Estimated by a model fitted to DFT

We ran surrogate r2SCAN+rVV10 on Fm-3m Pb(111) on I41/amd YSi2(101) and found that its separation work is 1.35 J m⁻². We ran surrogate r2SCAN+rVV10 on the trigonal Sc2C(0001)/cubic AlSb(111)B interface (remark: this method failed a lab check: work of separation) and found that its separation work is 2.38 J m⁻². We ran surrogate r2SCAN+rVV10 on P4/nmm Ta2Se(001) on P-421m BaS3(100) (remark: this method failed a lab check: work of separation) and found that its separation work is 0.37 J m⁻². We ran surrogate r2SCAN+rVV10 on the cubic LuMg(100)/tetragonal ZrS(001) interface and found that its separation work is 1.9 J m⁻². We ran surrogate r2SCAN+rVV10 on the cubic Na2O(111)/monoclinic BaO2H2(001) interface and found that its separation work is 0.81 J m⁻². When Fm-3m TaN(100) on Pm-3m RbMnF3(100) is calculated with surrogate r2SCAN+rVV10 (remark: this method failed a lab check: work of separation), the separation work is 1.42 J m⁻². We ran surrogate r2SCAN+rVV10 on the orthorhombic Ag3Sn(001)/tetragonal Na2HgO2(001) interface (remark: this method failed a lab check: work of separation) and found that its separation work is 0.44 J m⁻². We ran surrogate r2SCAN+rVV10 on Be(0001) bonded to NbC(110) (rock salt structure) (remark: this method has passed no lab check, and failed one on pairs that react) and found that its ideal work of separation (W_sep) is 3.77 J m⁻². We ran surrogate r2SCAN+rVV10 on the cubic TiRu(111)/hexagonal Re(10-11) interface and found that its separation work is 4.98 J m⁻². When CuPd(110) bonded to Ti-terminated Ti3AlC2(0001) (312 MAX structure) is calculated with surrogate r2SCAN+rVV10 (remark: this method has passed no lab check, and failed one on pairs that react), the ideal work of separation (W_sep) is 4.7 J m⁻². When Pm-3m CuAu3(110) on Fm-3m CaF2(110) is calculated with surrogate r2SCAN+rVV10 (remark: this method failed a lab check: work of separation), the separation work is 0.73 J m⁻². When the trigonal HfTe2(0001)/tetragonal BaS3(101) interface is calculated with surrogate r2SCAN+rVV10 (remark: this method failed a lab check: work of separation), the separation work is 0.32 J m⁻². We ran surrogate r2SCAN+rVV10 on Fm-3m Au(100) on Pm-3m NiAl(110) and found that its separation work is 2.93 J m⁻². We ran surrogate r2SCAN+rVV10 on Fm-3m K2Te(110) on Pnnm RuSb2(110) and found that its separation work is 0.47 J m⁻². When Mg(0001) bonded to PdCoO2(01−11) (delafossite structure) is calculated with surrogate r2SCAN+rVV10 (remark: this method has passed no lab check, and failed one on pairs that react), the ideal work of separation (W_sep) is 3.2 J m⁻². We ran surrogate r2SCAN+rVV10 on the monoclinic Nb6C5(11-1)/trigonal HfS2(0001) interface (remark: this method failed a lab check: work of separation) and found that its separation work is 1.53 J m⁻². We ran surrogate r2SCAN+rVV10 on I4/mcm Ta2Ni(110) on P63/mmc Ti2AlN(0001) and found that its separation work is 4.95 J m⁻². When the tetragonal TiAlN2(001) [rock salt (100)]/rhombohedral Sr2NBr(10-14) interface is calculated with surrogate r2SCAN+rVV10 (remark: this method failed a lab check: work of separation), the separation work is 1.19 J m⁻². When the hexagonal SrPd5(0001)/tetragonal Mo5Si3(101) interface is calculated with surrogate r2SCAN+rVV10, the separation work is 4.2 J m⁻². We ran surrogate r2SCAN+rVV10 on the trigonal SiTe2(01-11)/tetragonal Nb4N5(100) interface and found that its separation work is 1.48 J m⁻². We ran surrogate r2SCAN+rVV10 on Ga(010) bonded to NiSi(210) (MnP structure) (remark: this method has passed no lab check, and failed one on pairs that react) and found that its ideal work of separation (W_sep) is 2.25 J m⁻². We ran surrogate r2SCAN+rVV10 on the cubic PdAs2(110)/orthorhombic PtGe2(010) interface and found that its separation work is 1.95 J m⁻². When the cubic TmAu(100)/cubic VTc(100) interface is calculated with surrogate r2SCAN+rVV10, the separation work is 3.7 J m⁻². When the tetragonal PaAs2(001)/trigonal Nd2O2Se(0001) interface is calculated with surrogate r2SCAN+rVV10 (remark: this method failed a lab check: work of separation), the separation work is 1.02 J m⁻².